Estimates, from a fitted model

# ML-estimated shear modulus [gigapascals]; ML-estimated Debye temperature [K]; ML-estimated formation enthalpy [eV per atom]
S2O5: 6.6 217 -1.18
Ni7O: 80 442 -0.23
Al2Er2O7Sr: 111 583 -3.66
NdAl2SnPt: 45.7 293 -0.93
TaC0.9408Ga0.0392: 201 563 -0.71
Ba4GeO6: 34.3 288 -2.81
Zn0.6956Cu0.0444Mn0.18Mg0.08Rh2O4 (Fd-3m): 54 397 -1.26
Ti3Si0.45Ge0.55C2: 133 729 -0.90
TaCuO4: 71 414 -2.06
LuLaPt: 22.2 165 -0.95
Ba0.9Na0.1O2: 28.5 297 -2.11
C2GeZr3 (P63/mmc): 116 560 -1.02
Sr2NbFeO6: 77 480 -2.91
Mo6C5: 186 691 -0.20
Y0.98Sr0.02CrO3: 107 598 -3.21
Tb2Pb2O7: 73 373 -2.33
C2Ru: 176 732 0.26
Se0.04W0.96: 137 348 0.02
BiVSe4 (I41/amd): 14.5 162 -0.47
Ba0.92Ni4As10.3Sr1.7: 39.9 282 -0.56
Zr3Si0.61Ge0.39C2: 119 568 -1.00
BaB2WO7: 32.8 337 -2.68
CrFe0.1O4Pb0.9: 20.3 256 -1.60
Ta1.68Ti1.32AlC2: 140 531 -0.77
Ni3Ir2P: 88 310 -0.30
HgP2: 30.4 251 -0.06
Ti0.95V0.05C0.98: 192 922 -0.95
CeSe0.03S1.97: 38.4 310 -2.11
Ba0.42Ni4Sn8.3Sb3.7 (Im-3): 40.1 261 -0.27
Al0.02Sn0.98Pd: 38.0 244 -0.56
AlTa4N3: 125 392 -0.98
GdZn0.2Fe0.8O3: 74 449 -2.80